| compound | space group | case | method | remark | result |
|---|---|---|---|---|---|
| SiB$_{1.143}$C$_{1.429}$ glass (mass density 2.709 g cm⁻³) | - | - | ML-r²SCAN+rVV10 | a learned potential made the glass | Young's modulus 301 GPa |
| Al$_{0.6875}$In$_{0.3125}$N/In$_{0.25}$Al$_{0.125}$Ga$_{0.625}$N heterojunction (substrate: GaN(0001)) | - | - | ML-HSE06+SOC | this method failed a lab check | CBM of the second layer relative to the first layer -0.32 eV |
| AlAs/Al$_{0.9375}$In$_{0.0625}$As heterojunction (substrate: In$_{0.125}$Al$_{0.875}$As(001)) | - | - | ML-HSE06+SOC | this method failed a lab check | CBM of the second layer relative to the first layer 0.05 eV |
| Ni$_{3}$Ge contact to AlGaN$_{2}$(0001) | - | - | ML-r²SCAN | - | interfacial energy per unit area (γ$_{int}$) 1.74 J m⁻² |
| cubic SiGe(110)/hexagonal CaP(10-10) heterojunction | - | - | ML-r²SCAN+rVV10 with HSE06 band edges | - | VBM of the film relative to the substrate 0.41 eV |
| bilayer FeCoTe4 | - | - | ML-r²SCAN+rVV10 | this method failed a lab check | interfacial work of separation 0.566 J m⁻² |
| Ta$_{3}$GaAg$_{4}$O$_{12}$ | No. 148 | (10-10) face | ML-r²SCAN | - | surface energy per unit area 0.95 J m⁻² |
| La–Si–Ti–O glass (20.2 at.% La, 9.2 at.% Si, 7.3 at.% Ti and 63.3 at.% O) | - | - | an ML model of a learned potential | - | ρ 5.08 g/cm^3 |
| LiZn3MnTeO6 | C2 | - | ML-r²SCAN+U | - | estimated electronic band gap 0.81 eV |
| MgZrSnAs$_{6}$Pt$_{3}$Rh | No. 216 | - | ML-r²SCAN | - | estimated electronic band gap 0.00 eV |
| NbScSi | No. 129 | (001) face | ML-r²SCAN | - | electron work function 2.69 eV |
| RbTaTe2 | P63/mmc | - | ML-r²SCAN+rVV10 | - | formation enthalpy -0.59 eV atom⁻¹ |
| Mg$_{4}$Ca$_{7}$SrTe$_{4}$O$_{24}$ | No. 225 | - | ML-HSE06 | - | estimated electronic band gap 4.71 eV |
| TaRh3 on ZnO(10-10) | - | - | ML-r²SCAN with HSE06 band edges | this method failed a lab check | φ$_{Bn}$ -0.09 eV |
| In0.5Ga0.5As0.9375P0.0625/Hg0.5625Cd0.4375S on InP(110) | - | - | ML-HSE06+SOC | this method failed a lab check | CBM of the second layer relative to the first layer -0.43 eV |
| La2Zr2O5Te2 | I4/mmm | at 300 K | ML-r²SCAN+rVV10 | - | κ$_{L}$ (isotopically pure) 7.0 W/m·K |
| CrInSe$_{3}$ | No. 36 | (010) face, from the bulk band edges | ML-HSE06 | - | VBM depth below vacuum 6.00 eV |
| ReSi$_{2}$ | No. 64 | (100) face | ML-r²SCAN | - | electron work function 4.73 eV |
| CdS | No. 194 | (0001) face | ML-r²SCAN | - | VBM depth below vacuum 6.06 eV |
| GeVO$_{3}$F | No. 14 | (100) face | ML-r²SCAN+rVV10 | - | VBM depth below vacuum 6.00 eV |
| MgAl2Si2Se7 | P-3m1 | - | ML-r²SCAN+rVV10 | - | G 18.7 GPa |
| Al$_{4}$Cu$_{3}$N$_{6}$ | No. 166 | migration of the Al interstitial, path: the easiest | ML-r²SCAN on a learned potential's paths | - | activation barrier for hopping 1.46 eV |
| Sn$_{3}$GaCa | No. 107 | - | ML-r²SCAN | - | plasma frequency ω$_{p}$ 6.03 eV |
| Pd$_{2}$Ge contact to Ga$_{2}$AsSb(110) | - | - | ML-r²SCAN | - | interfacial energy per unit area (γ$_{int}$) 0.53 J m⁻² |
| InAs/Al$_{0.3125}$In$_{0.6875}$As heterojunction (substrate: AlP(110)) | - | - | ML-HSE06+SOC | this method failed a lab check | CBM of the second layer relative to the first layer 0.42 eV |
| Mg$_{3}$MnO$_{5}$ | No. 63 | - | ML-r²SCAN+U | - | bulk modulus K 168 GPa |
| Y$_{2}$RbAsTe$_{2}$ | No. 194 | - | ML-HSE06 | - | estimated electronic band gap 0.97 eV |
| Os$_{2}$Zr$_{4}$C | No. 227 | (311) face | ML-r²SCAN | - | electron work function 3.42 eV |
| Sb$_{7}$Te | No. 156 | - | ML-HSE06 | - | estimated electronic band gap 0.00 eV |
| V$_{2}$MnNa$_{2}$O$_{6}$ | No. 12 | - | ML-r²SCAN+U | - | effective mass of holes 4.5 mₑ |
| Cu$_{4}$Zr$_{3}$Mg | No. 139 | - | ML-r²SCAN | - | G 40.3 GPa |
| tetragonal NbRu(101)/cubic BaO(100) | - | - | ML-r²SCAN+rVV10 | this method failed a lab check | separation work 1.53 J m⁻² |